amorphous Si70Sc30 oxide by ML-r2SCAN meta-GGA (remark: a learned potential made the glass) => predicted band gap including tail states 4.3 eV
a-Ge₁₀Sb₂₂S₆₈ by ML-r²SCAN+D3 (remark: a learned potential made the glass) => predicted bandgap energy with band tails omitted 1.9 eV
a-Ge₁₂Si₂₆Se₆₂ by ML-r²SCAN+D3 (remark: a learned potential made the glass) => predicted bandgap energy with band tails omitted 2.1 eV
a-Ge₃₈As₇Se₅₅ by ML-HSE06 hybrid DFT (remark: a learned potential made the glass) => predicted bandgap energy with band tails omitted 2.0 eV
a-(Al₂O₃)₀.₃₄₂(SiO₂)₀.₅₆₂(SrO)₀.₀₆₈(Y₂O₃)₀.₀₂₇ by ML-HSE06 hybrid DFT (remark: a learned potential made the glass) => predicted band gap including tail states 5.6 eV
a-Ge₂₅Si₃₄Te₃₅S₆ by ML-HSE06 hybrid DFT (remark: a learned potential made the glass) => predicted bandgap energy with band tails omitted 1.6 eV
a-Ga₁₈Si₁₀Sb₂₂Te₅₀ by ML-HSE06 hybrid DFT (remark: a learned potential made the glass) => predicted bandgap energy with band tails omitted 1.5 eV
a-La₀.₅₃Al₀.₄₇O₁.₀₃₆N₀.₃₀₉ by ML-HSE06 hybrid DFT (remark: a learned potential made the glass) => predicted band gap including tail states 3.7 eV
a-Ge₁₁Si₁₆Se₇₃ by ML-r²SCAN+D3 (remark: a learned potential made the glass) => predicted bandgap energy with band tails omitted 1.9 eV
a-(SiO₂)₀.₇₁₈(Al₂O₃)₀.₁₇₃(Y₂O₃)₀.₁₀₉ by ML-HSE06 hybrid DFT (remark: a learned potential made the glass) => predicted band gap including tail states 5.8 eV
amorphous Ge29Sb9Se62 by ML-HSE06 hybrid DFT (remark: a learned potential made the glass) => predicted bandgap energy with band tails omitted 2.1 eV
a-As₄₉Sb₁₆Se₃₅ by ML-HSE06 hybrid DFT (remark: a learned potential made the glass) => predicted bandgap energy with band tails omitted 1.7 eV